Surrogate-model predictions

At the surrogate r2SCAN level, Va_C-mediated As_C diffusion in hexagonal SiC in #186 (4H, net charge 0) shows a migration barrier of 4.02 eV.